Properties predicted by machine learning for real and hypothetical materials:

With ML-r2SCAN+U, we obtain for Ba2La2Ra4O11 (space group #65) (remark: without LO-TO splitting) a highest optical phonon frequency at Γ of 760 cm^-1. With ML-r2SCAN+rVV10, we obtain for Pb (111)/ML MoTe2 an unrelaxed work of adhesion of 0.4 J/m². With ML-DD-RSH-CAM, we obtain for O vacancy in Na4VO4(OH) (space group Pnma) (remark: further charges may be stable) an E(+/0) - E_VBM of 5.3 eV. Calculations on PdSn on 4H-SiC(000-1) with ML-r2SCAN meta-GGA yield an interface energy E_int of 1.7 J/m². With ML-r2SCAN+rVV10, we obtain for the (0001) facet of HgPtS2Cl2 (space group #164) a VBM depth below vacuum of 7.0 eV. With ML-r2SCAN+rVV10, we obtain for amorphous Al65Zr25Ti10 oxide (remark: a learned potential made the glass) an E-modulus of 148 GPa. Calculations on the Pt (111)/C (110) (diamond structure) interface with ML-r2SCAN+rVV10 with HSE06 band edges yield an n-type Schottky barrier of 4.0 eV. With ML-DD-RSH-CAM with spin-orbit coupling, we obtain for BaIn2 (space group #62) an estimated bandgap of 0.1 eV. With ML-r2SCAN with hybrid band edges, we obtain for Al2Mg2O5 on top of Ga2AsP (remark: a learned potential made the glass; this method failed a lab check) an electron tunneling barrier of 1.6 eV. With ML-r2SCAN+U, we obtain for Cl and O on each other's sites in Mn2(PO4)Cl (space group Pna21) (charge: 0) a swap energy ΔE_swap for two nearby atoms of 3.3 eV. Calculations on C on Si's site in SrGa2Si2O8 (space group C2/c) with ML-r2SCAN with HSE06 band edges (remark: further charges may be stable) yield an E(+/0) - E_VBM of 1.7 eV. Calculations on Zr0.48Hf0.44La0.08O1.96 glass with ML-r2SCAN+rVV10 (remark: a learned potential made the glass) yield a volumetric mass density of 7.3 g cm⁻³. Calculations on Ba2SrNiO4 (space group #14) with ML-r2SCAN+U yield a bulk modulus B of 78 GPa. With ML-r2SCAN+rVV10 with HSE06 band edges, we obtain for monolayer WSSe (S side down) on Ag(100) (remark: this method failed a lab check) an n-type Schottky barrier of 0.4 eV. Calculations on diamond (111) contacted by La5Si3 with ML-r2SCAN with HSE06 band edges (remark: this method failed a lab check) yield an n-type Schottky barrier of 4.0 eV. Calculations on B88Zr12 glass with ML-r2SCAN meta-GGA (remark: a learned potential made the glass) yield a formation energy per atom (E_form) of -0.2 eV atom⁻¹. With ML-r2SCAN meta-GGA, we obtain for LiMgSc2Ga8 (space group #10) a plasma frequency ωp of 4.9 eV. Calculations on AgSi2Te4 (space group #10) with ML-r2SCAN+rVV10 yield a plasma frequency ωp of 2.7 eV. With ML-r2SCAN meta-GGA, we obtain for amorphous SiO2/HfO2 with an oxide layer of 50% Be and 50% Y (remark: a learned potential made the glass; this method failed a lab check; the HfO2 is largely crystalline) a Vth shift of -0.19 V. Calculations on the tetragonal CuAl2 (101)/orthorhombic GeS (001) interface with ML-r2SCAN+rVV10 with HSE06 band edges (remark: this method failed a lab check) yield an n-type Schottky barrier of 1.0 eV. Calculations on the (100) facet of Ti2Mn6AlFeSn3Ru3 (space group #38) with ML-r2SCAN meta-GGA yield a WF of 4.2 eV. Calculations on amorphous Zn72Sn21Mg7 oxide with ML-r2SCAN meta-GGA (remark: a learned potential made the glass) yield a DC dielectric constant of 13. Calculations on the junction between Ge and In0.4375Al0.1875Ga0.375As grown on GaP(001) with ML-HSE06 + SOC (remark: this method failed a lab check) yield a valence band offset Ev(Ge) − Ev(In0.4375Al0.1875Ga0.375As) of 0.6 eV. With ML-r2SCAN meta-GGA, we obtain for La3Mo14O30 (space group #1) a hole effective mass of 12 m_e. Calculations on F migration by the vacancy mechanism in Hg2(PO4)F (space group C2/c) (charge: -1, path: the easiest) with ML-r2SCAN on a learned potential's paths yield a migration energy of 0.6 eV. With ML-r2SCAN+rVV10, we obtain for TlMnGeTe3 (space group #11) an estimated bandgap of 0.0 eV. With ML-r2SCAN meta-GGA, we obtain for AgCu3S3 (space group R3m) an estimated bandgap of 0.0 eV. Calculations on ZnO (0001) contacted by ZrNi with ML-r2SCAN meta-GGA yield an interface energy E_int of -4.4 J/m². With ML-r2SCAN meta-GGA, we obtain for BiInS2 (space group #164) a shear modulus of 14 GPa. With ML-r2SCAN+rVV10, we obtain for amorphous In50Hf36Sn14 oxide (remark: a learned potential made the glass) a volumetric mass density of 7.8 g cm⁻³. With ML-r2SCAN meta-GGA, we obtain for V2GeHf (space group P63/mmc) a bulk modulus B of 131 GPa. With ML-r2SCAN+rVV10, we obtain for the (1-11) facet of Sr6TaV2Te13S6 (space group #2) a WF of 4.8 eV.